Estimates, from a fitted model

ML-estimated band gap [electron-volts]
CsH2(ClO3)3: 7.77
EuMnSnSe4: 1.53
N$_2$O$_{10}$Se$_2$Te: 3.28
Cd$_{0.5}$Mn$_{0.5}$PS$_3$: 2.61
CaAu2F8: 3.46
Cu$_6$H$_{12}$O$_{24}$Sn$_6$ (R$\bar{3}$, no. 148): 3.09
KCeF5: 4.64
CsPbBr$_{0.25}$Cl$_{2.75}$: 2.89
Nd$_4$O$_4$S$_3$: 2.65
Cl$_{40}$Hf$_3$ReTi$_6$: 2.12
Rb$_{0.85}$K$_{0.15}$F: 9.92
Ba$_2$FeGe$_2$K$_3$Se$_9$: 1.86
Ce3Ir2S8Cl: 1.24
Na$_{5.96}$Li$_{0.04}$P$_4$Pb$_3$S$_{16}$: 2.55
BiEuO$_8$P$_2$: 2.93
Cu$_{0.2}$Ag$_{0.3}$GePb$_{1.75}$S$_4$: 1.65